Surrogate-model predictions

compound & symmetry & case & method & remark & result \\
\hline
germanium & - & Sb occupying one Ge site directly beside Li at an interstitial site & ML-predicted HSE06 & shallow levels aren't counted & ε(+2/0) referenced to the valence band edge 0.64 eV \\
α-Al2O3 & - & Si_Al-Ni_i pair & ML-HSE06 & shallow levels aren't counted & transition level above valence band (+4/+3) 0.29 eV \\
fluorite CaF2 & - & niobium atom occupying a calcium site paired with a zirconium atom occupying a calcium site & estimated HSE06 & shallow levels aren't counted & ε(-1/-2) referenced to the valence band edge 9.14 eV \\
hexagonal La2O3 & - & vacancy of La next to interstitial Cu & surrogate HSE06 & shallow levels aren't counted & -1/-2 ionization level above the VBM 2.7 eV \\
silicon & - & nearest-neighbour configuration of P on the Si sublattice and an extra Si atom between lattice sites & estimated HSE06 & shallow levels aren't counted & position of the +1/0 level above the VBM 0.44 eV \\
zincite (zinc oxide) & - & pair made of Li substituting for Zn and an interstitial vanadium atom & ML-predicted HSE06 & shallow levels aren't counted & (2+/+) CTL above the VBM 1.91 eV \\
4H-SiC & - & Ga replacing a C atom beside Bi in place of one C atom & ML-estimated HSE06 & shallow levels aren't counted & position of the +1/0 level above the VBM 1.1 eV \\
alpha-quartz SiO2 & - & interstitial H in the first coordination shell of P substituting for Si & estimated HSE06 & shallow levels aren't counted & E(0/-2) − E_VBM 7.21 eV \\
monoclinic HfO2 & P21/c & nearest-neighbor pair of N in place of one O atom and substitutional I on the O sublattice & ML-HSE06 & shallow levels aren't counted & +6/+4 ionization level above the VBM 0.74 eV \\
zinc-blende GaAs & F-43m & Cl_As-V_Ga complex & surrogate HSE06 & shallow levels aren't counted & position of the +1/0 level above the VBM 0.1 eV \\
beta-Ga2O3 & - & complex of an extra Ga atom between lattice sites and Mo occupying one Ga site at nearest-neighbour separation & estimated HSE06 & shallow levels aren't counted & +5/+4 level, VBM-referenced 1.17 eV \\
wurtzite GaN & - & C atom at an interstitial site beside As replacing a N atom & ML-predicted HSE06 & shallow levels aren't counted & transition level above valence band (+2/+1) 1.46 eV \\
crystalline InGaZnO4, with Ga and Zn ordered in rows & - & La occupying one In site and one Na atom in place of a host Ga atom side by side & estimated HSE06 & shallow levels aren't counted & +1/0 level, VBM-referenced 0.21 eV \\
cubic BN & - & 1NN complex of C on the B sublattice with one Hf atom in place of a host B atom & surrogate HSE06 & shallow levels aren't counted & +2/0 level, VBM-referenced 3.8 eV \\
hafnon (HfSiO4) & - & Ga occupying one O site adjacent to the F interstitial & estimated HSE06 & shallow levels aren't counted & 0/-1 thermodynamic level (from VBM) 4.08 eV \\
bixbyite In2O3 & Ia-3 & calcium at an indium site paired with interstitial oxygen & ML-HSE06 & shallow levels aren't counted & +1/0 level relative to the VBM 1.24 eV \\
zinc-blende ZnS & - & nearest-neighbour configuration of Fe on the Zn sublattice and Na substituting for Zn & ML-predicted HSE06 & shallow levels aren't counted & 0/-1 thermodynamic level (from VBM) 1.05 eV \\
zinc-blende CdTe & - & complex of Ca on the Cd site and a missing Te atom & ML-predicted HSE06 & shallow levels aren't counted & (+2/0) level measured from the valence band maximum 1.04 eV \\
Hf0.5Zr0.5O2 in hafnia's polar orthorhombic form, with Hf and Zr in alternate (001) planes & - & Si-on-Hf substitution as a nearest neighbour of substitutional Sc on the Zr site & ML-estimated HSE06 & shallow levels aren't counted & 0/-1 thermodynamic level (from VBM) 1.14 eV \\
sphalerite ZnSe & - & 1NN complex of substitutional Zr on the Zn site with a single Li atom replacing Zn & ML-HSE06 & shallow levels aren't counted & location of ε(0/-1) above the valence band edge 2.28 eV \\
2H-WS2 & P63/mmc & In on W's site next to interstitial F & surrogate HSE06 & shallow levels aren't counted & -2/-3 level, VBM-referenced 0.99 eV \\
β-Si3N4 & - & Sb on Si's site next to interstitial K & estimated HSE06 & shallow levels aren't counted & transition level above valence band (+2/0) 2.72 eV \\
monoclinic ZrO2 & - & La on Zr's site next to Si on O's site & ML-estimated HSE06 & shallow levels aren't counted & (+5/+3) level measured from the valence band maximum 2.5 eV \\
cubic diamond (C) & - & pair made of a monovacancy and the vanadium interstitial & estimated HSE & shallow levels aren't counted & (2+/+) thermodynamic transition level above the valence band edge 0.37 eV \\
In0.5Ga0.5As, with In and Ga in alternate (001) planes (the real alloy is mostly random) & - & Al occupying one Ga site in the first coordination shell of Sr on the In sublattice & ML-HSE06 & shallow levels aren't counted & transition level above valence band (0/-1) 0.02 eV \\